Machine-learning estimates for materials that may not exist (not simulated directly)

When bismuth ruthenium sulfide (Bi$_5$RuS$_8$) in C2 is calculated with ML-HSE06, the predicted E$_g$ is 0.4 eV.
When Ba(H2PO2)2 in Ccce is calculated with ML-r2SCAN+D4, the r2SCAN-BTE orientationally averaged lattice thermal conductivity at room temperature in the isotopically pure limit is 1.9 W/m-K.
When BaIn$_3$BHN$_5$ in Pnma (evaluated at temperature T = 300 K) is calculated with ML-r2SCAN, the isotope-pure lattice thermal conductivity (LTC) is 3.0 W/m-K.
We ran ML-r2SCAN+rVV10 with HSE06 band edges on the La (111)/Li$_2$O (110) interface and found that its Schottky barrier to the conduction band is 2.4 eV.
When amorphous Si38Sb9Se53 is calculated with ML-HSE06 (remark: a learned potential made the glass), the predicted E$_g$ (without band tails) is 2.3 eV.
When GaSe (0001) [P6$_3$/mmc] with a Cu$_2$SnTe$_3$ (010) [Imm2] overlayer is calculated with ML-r2SCAN+rVV10 with HSE06 band edges (remark: this method failed a lab check), the Schottky barrier to the conduction band is 1.0 eV.
We ran ML-r2SCAN+U on barium copper oxide (Ba$_4$Cu$_3$O$_7$) in C222 and found that its effective hole mass is 1.6 mₑ.
When Ba$_4$As$_2$O (001) [I4/mmm] with a Pd (110) [Fm-3m] overlayer is calculated with ML-r2SCAN+rVV10 with HSE06 band edges (remark: this method failed a lab check), the Schottky barrier to the conduction band is 0.4 eV.
When the Ca (001)/La$_2$SiO$_5$ (100) interface is calculated with ML-r2SCAN+rVV10 with HSE06 band edges, the Schottky barrier to the conduction band is 1.2 eV.
We ran ML-r2SCAN on GdMoO4Cl in Pmna (remark: without LO-TO splitting) and found that its top zone-centre optical mode is 993 cm^-1.
We ran ML-r2SCAN on a solid solution of oxygen in titanium at a temperature of 600 K and found that its grain boundary segregation free energy is -0.1 eV.
When the Sc$_3$Si$_5$/3C-SiC (110) contact is calculated with ML-r2SCAN, the interfacial energy is 1.9 J m-2.
When amorphous SiO$_2$–GeO$_2$–WO$_3$ (50 mol% SiO$_2$, 30 mol% GeO$_2$, 20 mol% WO$_3$) is calculated with ML-r2SCAN+rVV10 (remark: a learned potential made the glass), the gravimetric density is 3.5 g/cm³.
When the Sr-La-In compound SrLa$_2$In$_6$ in P6/mmm is calculated with ML-r2SCAN, the bulk modulus K is 49 GPa.
When interstitial oxygen in magnesium gallium oxide (Mg$_3$Ga$_4$O$_9$) in Cmm2 is calculated with an ML model of the study of a defect (r2SCAN, against HSE06's band edges) (remark: further charges may be stable), the defect formation energy (DFE) with E$_F$ at the center of the band gap, under defect-favoring growth conditions is 2.8 eV.
When nickel chromium selenide (Ni$_2$CrSe$_4$) in Imma is calculated with ML-r2SCAN, the E$_{form}$ is -0.5 eV per atom.
When the 1L ZrSe$_2$/Ir (100) interface is calculated with ML-r2SCAN+rVV10, the unrelaxed W$_{sep}$ is 1.8 J m-2.
We ran ML-r2SCAN+U on the (111) facet of barium zinc uranium oxide (Ba$_2$ZnUO$_6$) in Fm-3m (from the bulk band edges) and found that its valence band maximum below the vacuum level is 4.7 eV.
We ran ML-r2SCAN+D3 on amorphous S$_{56}$As$_{31}$Te$_9$Si$_4$ (remark: a learned potential made the glass) and found that its predicted E$_g$ (without band tails) is 1.9 eV.
When Ti$_3$Ca/a-HfO$_2$ is calculated with ML-r2SCAN (remark: a learned potential made the glass; this method failed a lab check), the effective work function (EWF) is 3.2 eV.
We ran ML-HSE06 on indium niobium sulfide (In$_3$NbS$_6$) in P3m1 and found that its predicted E$_g$ is 0.5 eV.
When amorphous SiO2/HfO2 with an oxide layer of 75% V and 25% Ba is calculated with ML-r2SCAN (remark: a learned potential made the glass; this method failed a lab check; the HfO2 is largely crystalline), the V$_t$ shift is -0.59 V.
We ran ML-r2SCAN+rVV10 with HSE06 band edges on R-3m Sb(01-15) on C2/m Zn2V2O7(110) (remark: this method failed a lab check) and found that its Schottky barrier to the conduction band is 0.3 eV.
We ran ML-r2SCAN on ScAlSiTe in P4$_1$ and found that its electronic dielectric constant is 16.